Estimates for ideal, clean interfaces

surrogate r2SCAN+rVV10 gives P63/mmc Ti2AlC(0001) on R-3m Sr3P2O8(0001) (remark: this method failed a lab check: work of separation) a work of separation W_sep of 0.65 J/m^2.